{"compound": "(110) ZnIn2SiN4 surface", "space_group": "P-42m, No. 111", "method": "ML-r2SCAN", "E_vac − E_VBM [eV]": 5.25}
{"compound": "(001) Mn2HF3 surface", "space_group": "P2_1/c, No. 14", "method": "ML-r2SCAN+U", "E_vac − E_VBM [eV]": 5.56}
{"compound": "(0001) Sr5Nb4O15 surface", "space_group": "P-3c1, No. 165", "method": "ML-r2SCAN", "E_vac − E_VBM [eV]": 5.55}
{"compound": "(110) ZrMoO4 surface", "space_group": "P2/c, No. 13", "method": "ML-r2SCAN+U", "E_vac − E_VBM [eV]": 5.36}
{"compound": "(010) GeTe surface", "space_group": "Ama2, No. 40", "method": "ML-r2SCAN", "E_vac − E_VBM [eV]": 4.54}
{"compound": "(10-1) Na2Fe3O6 surface", "space_group": "C2/m, No. 12", "method": "ML-r2SCAN+U+rVV10", "E_vac − E_VBM [eV]": 4.93}
{"compound": "(10-10) BaSrSeS surface", "space_group": "R3m, No. 160", "method": "ML-r2SCAN", "E_vac − E_VBM [eV]": 4.37}
{"compound": "(021) Li6MgO4 surface", "space_group": "Pmmn, No. 59", "method": "ML-r2SCAN", "E_vac − E_VBM [eV]": 4.06}
{"compound": "(001) InGaS2 surface", "space_group": "Pnma, No. 62", "method": "ML-r2SCAN", "E_vac − E_VBM [eV]": 6.13}
{"compound": "(01-11) SrAg2GeSe4 surface", "space_group": "P3_121, No. 152", "method": "ML-r2SCAN+rVV10", "E_vac − E_VBM [eV]": 5.21}
{"compound": "(010) Nb4CaO9 surface", "space_group": "P2/c, No. 13", "method": "ML-r2SCAN", "E_vac − E_VBM [eV]": 4.01}
{"compound": "(111) NaAlO2 surface", "space_group": "Pbca, No. 61", "method": "ML-r2SCAN", "E_vac − E_VBM [eV]": 4.44}